ML estimates (not calculations)

Task: estimate the ML-r²SCAN result for Ba4SrInAl5 (space group P-6m2).
Answer: resistivity times mean free path along best axis 32.2 ×10⁻¹⁶ Ω m²

Q: What does ML-r²SCAN give for Ti3ZnC4 (space group Pmmm)?
A: The resistivity times mean free path along best axis is 14.3 ×10⁻¹⁶ Ω m².

Task: estimate the ML-r²SCAN result for PtCoTe (platinum cobalt telluride) (space group Cmce).
Answer: resistivity times mean free path along best axis 17.3 ×10⁻¹⁶ Ω m²

Q: What does ML-r²SCAN give for Au2Pt3O8 (gold platinum oxide) (space group C2/m)?
A: The resistivity times mean free path along best axis is 57.2 ×10⁻¹⁶ Ω m².

Q: What does ML-r²SCAN give for intermetallic LaAg2Zn2 (space group P2_1/m)?
A: The resistivity times mean free path along best axis is 12.5 ×10⁻¹⁶ Ω m².

Q: What does ML-r²SCAN give for intermetallic Sr5CoAg2 (space group Pbam)?
A: The resistivity times mean free path along best axis is 36.3 ×10⁻¹⁶ Ω m².

Task: estimate the ML-r²SCAN result for Pa7Au3 (space group P-31c).
Answer: resistivity times mean free path along best axis 18.5 ×10⁻¹⁶ Ω m²

Task: estimate the ML-r²SCAN result for intermetallic ScRuRh6 (space group Cmmm).
Answer: resistivity times mean free path along best axis 7.0 ×10⁻¹⁶ Ω m²

Q: What does ML-r²SCAN give for Ti8Zn3CoSn3B6 (space group C2/m)?
A: The resistivity times mean free path along best axis is 19.6 ×10⁻¹⁶ Ω m².

Q: What does ML-r²SCAN give for Mn2Co7SnBi8Pt2 (space group R3m)?
A: The resistivity times mean free path along best axis is 19.8 ×10⁻¹⁶ Ω m².

Task: estimate the ML-r²SCAN result for intermetallic TaWAu (space group Fmm2).
Answer: resistivity times mean free path along best axis 9.4 ×10⁻¹⁶ Ω m²

Q: What does ML-r²SCAN give for intermetallic Zr3Co2Al4 (space group C2/m)?
A: The resistivity times mean free path along best axis is 21.1 ×10⁻¹⁶ Ω m².

Q: What does ML-r²SCAN give for La20Sn12HCl3 (space group P-31m)?
A: The resistivity times mean free path along best axis is 48.6 ×10⁻¹⁶ Ω m².

Q: What does ML-r²SCAN give for Y3Te2 (yttrium telluride) (space group R-3m)?
A: The resistivity times mean free path along best axis is 29.5 ×10⁻¹⁶ Ω m².

Task: estimate the ML-r²SCAN result for intermetallic Sc5Ca (space group Amm2).
Answer: resistivity times mean free path along best axis 20.8 ×10⁻¹⁶ Ω m²

Task: estimate the ML-r²SCAN result for Zr13Al3Pd3Pt2Au (space group R-3m).
Answer: resistivity times mean free path along best axis 19.0 ×10⁻¹⁶ Ω m²